At the ML-r2SCAN level, monoclinic RaSb2Se4O12 (No. 10) shows a high-frequency dielectric constant ε_∞ of 3.7.
At the ML-HSE06 level, the (100) surface of orthorhombic CdCaBaP2 (No. 36) (from the bulk band edges) shows an ionization energy of 3.9 eV.
At the ML-r2SCAN level, orthorhombic Al2ZnNaN3 (No. 55) shows a predicted band gap E_g of 2.2 eV.
According to ML-r2SCAN+rVV10, 1L BiOBr in contact with TiC(100) has a work of separation without relaxation of 0.3 J/m^2.
According to ML-r2SCAN, a neutral bismuth monovacancy in orthorhombic Bi2In4Mg5Se14 (No. 30) (Bi-rich) has a formation energy of 2.6 eV.
According to ML-r2SCAN+rVV10, the Ru(0001)/Ta2Si(112) interface (remark: this method failed a lab check) has a W_sep of 5.1 J/m^2.
At the ML-r2SCAN level, an isolated Sr solute atom in tetragonal Sn (No. 139) shows a solution energy relative to the elemental solute of -1.2 eV.
At the ML-r2SCAN level, monoclinic InLaBaO4 (No. 14) shows a high-frequency dielectric constant ε_∞ of 4.2.
At the ML-r2SCAN with HSE06's shift level, melt-quenched amorphous tellurium tantalum oxide (Te0.51Ta0.49O2.245) (remark: a learned potential made the glass; this method failed a lab check) shows a predicted band gap energy by the Tauc method of 3.9 eV.
According to ML-r2SCAN and r2SCAN+rVV10, monoclinic CuK2N2F (No. 9) has an ε(0) of 7.
At the ML-r2SCAN+rVV10 with HSE06 band edges level, Pm-3m FeRh(100) on P6_3/mmc MoS2(0001), lattice match 2 (remark: this method failed a lab check) shows an E_c − E_F at the interface of 0.6 eV.
At the ML-HSE06 level, an aluminum self-interstitial in chalcopyrite AlGaP2 (remark: further charges may be stable) shows a charge-state transition level (0/1+) referenced to the VBM of 2.3 eV.
At the ML-r2SCAN level, tetragonal Mn3Co5Bi2Sb2Rh (No. 139) shows a predicted band gap E_g of 0.0 eV.
At the ML-r2SCAN level, monoclinic Mg4TbO10B3 (No. 8) shows an ε(0) of 10.
According to ML-r2SCAN with HSE06 band edges, the 4H-SiC(0001)/MoNi3 interface (remark: this method failed a lab check) has an E_c − E_F at the interface of 1.5 eV.
According to ML-r2SCAN+rVV10, P4/mmm TlAlF4(001) on Cmc21 BaZnF4(010) (remark: this method failed a lab check) has a W_sep of 0.3 J/m^2.
According to ML-r2SCAN+rVV10, triclinic C10H14CuN4O12 (No. 2) has a hole effective mass of 24 m_0.
At the ML-r2SCAN level, the (001) surface of Pb4Ta2Nb4O13 (I4/mmm) shows a γ_surf of 0.5 J/m^2.
According to ML-r2SCAN+U and HSE06, orthorhombic GaNaOS (No. 26) has a high-frequency dielectric constant ε_∞ of 3.4.
According to ML-r2SCAN, a neutral aluminum monovacancy in monoclinic HfAl4O8 (No. 12) (Al-rich) has a formation energy of 12.8 eV.
At the ML-r2SCAN+rVV10 level, 1L InSe in contact with HfN(100) shows a work of separation without relaxation of 2.2 J/m^2.
According to ML-r2SCAN, the (10-12) surface of Ti3SnC2 (P63/mmc) has a vacuum work function of 3.5 eV.
At the ML-r2SCAN+rVV10 level, a R-3 YI3(0001)/P-4m2 InGaAs2(001) [zincblende (100)] junction (remark: this method failed a lab check) shows a W_sep of 0.2 J/m^2.
According to ML-r2SCAN, the (101) surface of monoclinic Er2S3 (No. 11) (remark: 4f levels left out) has an ionization energy of 6.5 eV.
According to an ML model of an optimally tuned hybrid with spin-orbit coupling, orthorhombic AsCu3S3 (No. 19) has a predicted band gap E_g of 1.9 eV.
At the ML-r2SCAN level, the (10-1) surface of Mn3Sb4 (C2/m) shows a vacuum work function of 4.6 eV.
At the ML-r2SCAN level, cubic InPdNiSc (No. 216) shows a free-carrier plasma frequency of 5.5 eV.
According to ML-r2SCAN, the (121) surface of ScAlO3 (Pnma) has a γ_surf of 1.7 J/m^2.
According to an ML model of a dielectric-dependent hybrid + spin-orbit coupling, the junction between SrZrxSn1−xO3 (x = 0.75) and KxAg1−xTaO3 (x = 0.5) grown on SrHf0.5Sn0.5O3(001) (remark: this method failed a lab check) has a valence band offset (first layer relative to the second layer) of -0.7 eV.
According to ML-r2SCAN with HSE06 band edges, IrSn on O-terminated diamond(111) (remark: this method failed a lab check) has an E_c − E_F at the interface of 4.1 eV.
According to ML-r2SCAN+rVV10 with HSE06 band edges, a substitutional dysprosium impurity at the germanium site in monoclinic BaGeSiS4 (No. 11) (remark: further charges may be stable; 4f levels left out) has a charge-state transition level (0/1+) referenced to the VBM of 2.8 eV.
At the ML-r2SCAN+rVV10 with HSE06 band edges level, a Fm-3m Ba2MgWO6(110)/I-42d CuAlTe2(110) stack shows a valence band offset (film relative to the substrate) of -3.2 eV.